Machine-learning estimates, not calculations

the Pnnm Pd2B (101)/I4/mmm titanium hydride (101) interface was studied in ML-estimated r2SCAN+rVV10, where its work of separation W_sep equals 2.37 J m⁻². Within ML-estimated r2SCAN+rVV10, the Fddd titanium disilicide (001)/I-42d silver indium sulfide (110) interface (remark: this method failed a lab check: work of separation) is found to have a work of separation W_sep of 1.39 J m⁻². Within ML-estimated r2SCAN+rVV10, the Fd-3m LuRh2 (110)/Pm-3m polonium (100) interface is found to have a work of separation W_sep of 2.31 J m⁻². the Pm-3m VRh3 (111)/P63/mmc potassium bismuthide (0001) interface was studied in ML-estimated r2SCAN+rVV10 (remark: this method failed a lab check: work of separation), where its work of separation W_sep equals 1.29 J m⁻². Within ML-estimated r2SCAN+rVV10, the P-6m2 tantalum nitride (10-10)/P6/mmm scandium diboride (11-20) interface is found to have a work of separation W_sep of 2.58 J m⁻². Within ML-estimated r2SCAN+rVV10, P-6m2 WC(11-20) on Cmcm MgTi2O5(001) (remark: this method failed a lab check: work of separation) is found to have a work of separation W_sep of 2.57 J m⁻². Within ML-estimated r2SCAN+rVV10, the Pmmn ruthenium diboride (001)/C2/m bismuth diselenide (10-1) interface (remark: this method failed a lab check: work of separation) is found to have a work of separation W_sep of 2.29 J m⁻². Within ML-estimated r2SCAN+rVV10, magnesium silicon nitride (100) with a chromium (110) overlayer (remark: this method failed its lab check) is found to have a work of separation W_sep of 2.87 J m⁻². Within ML-estimated r2SCAN+rVV10, Fm-3m Ag(110) on Pm-3m Ti3AlN(110) is found to have a work of separation W_sep of 3.75 J m⁻². Within ML-estimated r2SCAN+rVV10, the P6/mmm yttrium diboride (10-10)/P6/mmm YGa2 (10-11) interface is found to have a work of separation W_sep of 3.47 J m⁻². Within ML-estimated r2SCAN+rVV10, corundum-type alumina (01−12) with a calcium (001) overlayer (remark: this method failed a lab check: a work of adhesion's change between two substrates) is found to have a work of separation W_sep of 1.21 J m⁻². Within ML-estimated r2SCAN+rVV10, the F-43m boron phosphide (110)/Immm RbO (001) interface is found to have a work of separation W_sep of 0.41 J m⁻². Within ML-estimated r2SCAN+rVV10, the R3m cesium germanium iodide (11-20)/P-4m2 InGaAs2 (001) [zincblende (100)] interface is found to have a work of separation W_sep of 0.34 J m⁻². Within ML-estimated r2SCAN+rVV10, the C2/m niobium ditelluride (10-1)/P-421c tetrapalladium sulfide (001) interface is found to have a work of separation W_sep of 1.66 J m⁻². the P42/mnm molybdenum dioxide (101)/Fm-3m cobalt disilicide (111) interface was studied in ML-estimated r2SCAN+rVV10, where its work of separation W_sep equals 2.08 J m⁻². Within ML-estimated r2SCAN+rVV10, the Pm-3m FeCo (110)/Cmce cobalt digermanide (111) interface is found to have a work of separation W_sep of 3.43 J m⁻². Within ML-estimated r2SCAN+rVV10, the P63/mmc tungsten diboride (0001)/C2/c zinc metasilicate (100) interface (remark: this method failed a lab check: work of separation) is found to have a work of separation W_sep of 2.5 J m⁻². zinc blende-type boron nitride (110) with a CuAu (101) overlayer was studied in ML-estimated r2SCAN+rVV10 (remark: this method failed its lab check), where its work of separation W_sep equals 1.01 J m⁻². Within ML-estimated r2SCAN+rVV10, the Fm-3m sodium chloride (100)/Fm-3m rubidium oxide (111) interface is found to have a work of separation W_sep of 0.22 J m⁻². Cmce P(010) on Fm-3m NaCl(110) was studied in ML-estimated r2SCAN+rVV10, where its work of separation W_sep equals 0.25 J m⁻². the Pm-3m LaPb3 (110)/Fm-3m Co2MnSi (110) interface was studied in ML-estimated r2SCAN+rVV10, where its work of separation W_sep equals 2.11 J m⁻². P-3m1 SrZn2P2(0001) on I4/mmm Th2N2Te(101) was studied in ML-estimated r2SCAN+rVV10, where its work of separation W_sep equals 1.07 J m⁻². Within ML-estimated r2SCAN+rVV10, I4/mmm Pa(110) on P-4m2 AlInAs2(112) [zincblende (110)] (remark: this method failed a lab check: work of separation) is found to have a work of separation W_sep of 2.15 J m⁻². Within ML-estimated r2SCAN+rVV10, the Fm-3m aluminum (110)/P63/mmc zirconium (0001) interface is found to have a work of separation W_sep of 3.39 J m⁻². Within ML-estimated r2SCAN+rVV10, the Fm-3m copper (111)/I4/mmm terbium oxytelluride (103) interface (remark: this method failed a lab check: work of separation) is found to have a work of separation W_sep of 1.4 J m⁻². the Pnma Pt2Ge3 (001)/I41/a calcium tungstate (101) interface was studied in ML-estimated r2SCAN+rVV10 (remark: this method failed a lab check: work of separation), where its work of separation W_sep equals 0.6 J m⁻². the P63/mmc AuSn (10-11)/Fd-3m LuIr2 (110) interface was studied in ML-estimated r2SCAN+rVV10, where its work of separation W_sep equals 3.13 J m⁻². Within ML-estimated r2SCAN+rVV10, the P42/mnm dititanium nitride (110)/Fm-3m neodymium antimonide (100) interface is found to have a work of separation W_sep of 2.11 J m⁻². Within ML-estimated r2SCAN+rVV10, the Pmmn copper monotelluride (001)/P-62m Pt2Ge (11-21) interface is found to have a work of separation W_sep of 0.83 J m⁻². Within ML-estimated r2SCAN+rVV10, the P21/c Co2Al9 (001)/Fm-3m nickel (111) interface is found to have a work of separation W_sep of 4.15 J m⁻². Within ML-estimated r2SCAN+rVV10, Fd-3m YIr2(100) on Pm-3m YbHg(100) is found to have a work of separation W_sep of 3.07 J m⁻². I4/mmm NbPd3(101) on Pm-3m YZn(111) was studied in ML-estimated r2SCAN+rVV10, where its work of separation W_sep equals 3.69 J m⁻².